Machine-learning estimates, not calculations

Task: estimate the ML-predicted hybrid DFT (HSE06) result for the Si_In–C_i center in CuAu-type InGaAs2 (an ordered alloy).
Answer: binding energy of the complex (Fermi level at the valence band maximum, > 0 is attractive) 0.13 eV